Compound & Method & Remark & Result \\
\hline
InAs/Hg$_{0.0625}$Zn$_{0.8125}$Mg$_{0.125}$Te heterojunction, coherently strained to (001)-oriented InP & ML-HSE06 with spin–orbit coupling & this method failed a lab check & CBO (Hg$_{0.0625}$Zn$_{0.8125}$Mg$_{0.125}$Te relative to InAs) 1.5 eV \\
In$_{0.1875}$Ga$_{0.8125}$As$_{0.9375}$P$_{0.0625}$/In$_x$Ga$_{1-x}$Sb (x = 0.375) heterojunction, coherently strained to (001)-oriented GaSb & ML-HSE06 with spin–orbit coupling & this method failed a lab check & CBO (In$_{0.375}$Ga$_{0.625}$Sb relative to In$_{0.1875}$Ga$_{0.8125}$As$_{0.9375}$P$_{0.0625}$) 0.7 eV \\
In$_x$Ga$_{1-x}$As (x = 0.6875)/Si$_{1-x}$Ge$_x$ (x = 0.40625) heterojunction, coherently strained to (110)-oriented GaAs & ML-HSE06 with spin–orbit coupling & this method failed a lab check & CBO (Si$_{0.59375}$Ge$_{0.40625}$ relative to In$_{0.6875}$Ga$_{0.3125}$As) 0.3 eV \\
In$_x$Ga$_{1-x}$As (x = 0.5625)/AlAs$_{1-x}$Sb$_x$ (x = 0.4375) heterojunction, coherently strained to (001)-oriented GaSb & ML-HSE06 with spin–orbit coupling & this method failed a lab check & CBO (AlAs$_{0.5625}$Sb$_{0.4375}$ relative to In$_{0.5625}$Ga$_{0.4375}$As) 0.9 eV \\
In$_x$Ga$_{1-x}$As (x = 0.0625)/GaAs$_{1-x}$P$_x$ (x = 0.375) heterojunction, coherently strained to (110)-oriented GaAs & ML-HSE06 with spin–orbit coupling & this method failed a lab check & CBO (GaAs$_{0.625}$P$_{0.375}$ relative to In$_{0.0625}$Ga$_{0.9375}$As) 0.2 eV \\
In$_{0.125}$Al$_{0.75}$Ga$_{0.125}$Sb/AlSb heterojunction, coherently strained to (001)-oriented InAs & ML-HSE06 with spin–orbit coupling & this method failed a lab check & CBO (AlSb relative to In$_{0.125}$Al$_{0.75}$Ga$_{0.125}$Sb) 0.0 eV \\
In$_x$Al$_{1-x}$As (x = 0.5625)/AlAs$_{1-x}$Sb$_x$ (x = 0.3125) heterojunction, coherently strained to (001)-oriented GaP & ML-HSE06 with spin–orbit coupling & this method failed a lab check & CBO (AlAs$_{0.6875}$Sb$_{0.3125}$ relative to In$_{0.5625}$Al$_{0.4375}$As) -0.2 eV \\
GaAs$_{1-x}$Sb$_x$ (x = 0.5)/AlSb heterojunction, coherently strained to (001)-oriented GaSb & ML-HSE06 with spin–orbit coupling & this method failed a lab check & CBO (AlSb relative to GaAs$_{0.5}$Sb$_{0.5}$) 0.9 eV \\
In$_{0.3125}$Al$_{0.1875}$Ga$_{0.5}$N/Al$_x$Ga$_{1-x}$N (x = 0.4375) heterojunction, coherently strained to (0001)-oriented GaN & ML-HSE06 with spin–orbit coupling & this method failed a lab check & CBO (Al$_{0.4375}$Ga$_{0.5625}$N relative to In$_{0.3125}$Al$_{0.1875}$Ga$_{0.5}$N) 1.1 eV \\
In0.0625Ga0.9375As0.25P0.75/GaP on In0.0625Al0.9375As(001) & ML-HSE06 with spin–orbit coupling & this method failed a lab check & CBO (GaP relative to In$_{0.0625}$Ga$_{0.9375}$As$_{0.25}$P$_{0.75}$) -0.2 eV \\
AlAs$_{1-x}$P$_x$ (x = 0.3125)/GaAs$_{1-x}$Sb$_x$ (x = 0.6875) heterojunction, coherently strained to (001)-oriented GaP & ML-HSE06 with spin–orbit coupling & this method failed a lab check & CBO (GaAs$_{0.3125}$Sb$_{0.6875}$ relative to AlAs$_{0.6875}$P$_{0.3125}$) 0.2 eV \\
GaAs$_{1-x}$Sb$_x$ (x = 0.5)/In$_{0.125}$Al$_{0.8125}$Ga$_{0.0625}$As$_{0.5}$Sb$_{0.5}$ heterojunction, coherently strained to (001)-oriented GaAs & ML-HSE06 with spin–orbit coupling & this method failed a lab check & CBO (In$_{0.125}$Al$_{0.8125}$Ga$_{0.0625}$As$_{0.5}$Sb$_{0.5}$ relative to GaAs$_{0.5}$Sb$_{0.5}$) -0.1 eV \\